Machine-learning estimates, not calculations

1. CrB4(100) covered by MgPd(110): estimated r2SCAN+rVV10 work of separation 3.05 J/m²
2. La2O2S(0001) covered by TaN(10-11) (P-6m2): estimated r2SCAN+rVV10 (remark: this method failed a lab check: work of separation) work of separation 2.15 J/m²
3. Fe3Al2Si3(001) covered by In(001): estimated r2SCAN+rVV10 (remark: this method failed a lab check: work of separation) work of separation 2.29 J/m²
4. TiSe(10-10) covered by Ta2Te3(20-1): estimated r2SCAN+rVV10 work of separation 0.35 J/m²
5. CuZn(110) in contact with NiSi2(110): estimated r2SCAN+rVV10 (remark: this method has passed no lab check, and failed one on pairs that react) work of separation 2.68 J/m²
6. TaSb2(001) covered by Co2B(110): estimated r2SCAN+rVV10 work of separation 4.15 J/m²
7. Pm-3m VIr3(110) on I4/mmm RbAgO(110): estimated r2SCAN+rVV10 (remark: this method failed a lab check: work of separation) work of separation 1.64 J/m²
8. ScAl3(111) covered by FeNi3(111): estimated r2SCAN+rVV10 work of separation 3.8 J/m²
9. Ba2PbO4(001) covered by cubic SrZrO3(100): estimated r2SCAN+rVV10 work of separation 2.57 J/m²
10. Nb3Au(100) covered by Cu2SnTe3(101): estimated r2SCAN+rVV10 work of separation 2.81 J/m²
11. Cr(100) covered by TiB2(0001): estimated r2SCAN+rVV10 work of separation 5.69 J/m²
12. orthorhombic SrZrO3(010) covered by CoGe2(110): estimated r2SCAN+rVV10 (remark: this method failed a lab check: work of separation) work of separation 1.47 J/m²
13. TiS2(0001) covered by Pt2Si(101): estimated r2SCAN+rVV10 (remark: this method failed a lab check: work of separation) work of separation 1.09 J/m²
14. ferroelectric orthorhombic HfO2(100) covered by Ta3Al2C(100): estimated r2SCAN+rVV10 (remark: this method failed a lab check: work of separation) work of separation 2.23 J/m²
15. InI(010) covered by V3Sn(100): estimated r2SCAN+rVV10 (remark: this method failed a lab check: work of separation) work of separation 1.43 J/m²
16. KSmS2(0001) covered by InAs(111)A: estimated r2SCAN+rVV10 work of separation 0.25 J/m²
17. RbPrSe2(0001) covered by Ti(0001): estimated r2SCAN+rVV10 (remark: this method failed a lab check: work of separation) work of separation 0.45 J/m²
18. Ti3InN(100) covered by TaN(11-20) (P-6m2): estimated r2SCAN+rVV10 work of separation 3.83 J/m²
19. InTe(100) covered by ZrNi3(0001): estimated r2SCAN+rVV10 work of separation 1.9 J/m²
20. LiF(100) covered by Ti(10-11): estimated r2SCAN+rVV10 (remark: this method failed a lab check: work of separation) work of separation 0.74 J/m²
21. AgCoO2(0001) covered by SiSe2(100): estimated r2SCAN+rVV10 work of separation 0.57 J/m²
22. Fm-3m Ag(100) on I41/amd Sn(101): estimated r2SCAN+rVV10 work of separation 1.57 J/m²
23. ZrS3(001) covered by Ta2Si(112): estimated r2SCAN+rVV10 (remark: this method failed a lab check: work of separation) work of separation 3.09 J/m²
24. ZnAs(010) covered by CuInO2(11-20): estimated r2SCAN+rVV10 work of separation 1.04 J/m²
25. Fm-3m CoSi2(111) on I4/mmm La2BiO2(101): estimated r2SCAN+rVV10 work of separation 1.49 J/m²
26. PtS2(0001) covered by IrO2(110): estimated r2SCAN+rVV10 (remark: this method failed a lab check: work of separation) work of separation 0.7 J/m²
27. P6/mmm ZrB2(10-11) on Pm-3m SmRh(100): estimated r2SCAN+rVV10 work of separation 4.22 J/m²
28. rhombohedral MoS2(0001) covered by Tc(0001): estimated r2SCAN+rVV10 (remark: this method failed a lab check: work of separation) work of separation 1.61 J/m²
29. CaSb2O6(10-12) covered by Ti(0001): estimated r2SCAN+rVV10 (remark: this method failed a lab check: work of separation) work of separation 5.55 J/m²
30. cubic CdS(111)B covered by Au(111): estimated r2SCAN+rVV10 (remark: this method failed a lab check: work of separation) work of separation 0.79 J/m²
31. CuZn(110) on YB2(10−11) (aluminium diboride structure): estimated r2SCAN+rVV10 (remark: this method has passed no lab check, and failed one on pairs that react) work of separation 2.59 J/m²
32. Pm-3n Mo3Ge(100) on Pm-3m SrMg(111): estimated r2SCAN+rVV10 work of separation 2.33 J/m²